Surrogate-model predictions

marcasite-type nickel diantimonide (010)/cubic LaRh2 (110) stack by surrogate r2SCAN+rVV10 => work of separation 2.62 J/m²
cubic titanium cobalt antimonide (110)/rhombohedral molybdenum disulfide (0001) stack by surrogate r2SCAN+rVV10 => work of separation 0.78 J/m²
Fm-3m Ir(111) on Fm-3m HoS(100) by surrogate r2SCAN+rVV10 => work of separation 2.71 J/m²
orthorhombic Ru5Si3 (100)/trigonal AgScSe2 (10-12) stack by surrogate r2SCAN+rVV10 (remark: this method failed a lab check: work of separation) => work of separation 2.41 J/m²
trigonal samarium oxysulfide (0001)/orthorhombic barium zinc oxysulfide (110) stack by surrogate r2SCAN+rVV10 => work of separation 1.09 J/m²
cubic ScPt (111)/β-BeO2H2 (011) stack by surrogate r2SCAN+rVV10 (remark: this method failed a lab check: work of separation) => work of separation 0.98 J/m²
tetragonal TaRu (110)/hexagonal SrPd5 (0001) stack by surrogate r2SCAN+rVV10 => work of separation 4.94 J/m²
I4/mmm TiGa3(101) on C2/m HgCdO2(100) by surrogate r2SCAN+rVV10 (remark: this method failed a lab check: work of separation) => work of separation 2.47 J/m²
P63/mmc Ti2GaN(0001) on Pm-3m HoTl(110) by surrogate r2SCAN+rVV10 => work of separation 3.16 J/m²
C2/c Pd5B2(100) on Fm-3m ZrC(100) by surrogate r2SCAN+rVV10 => work of separation 2.52 J/m²
L12 TmIn3 (111)/hexagonal tantalum disilicide (0001) stack by surrogate r2SCAN+rVV10 => work of separation 2.36 J/m²
P21/m HfSe3(10-1) on R3m GeTe(11-20) by surrogate r2SCAN+rVV10 => work of separation 0.37 J/m²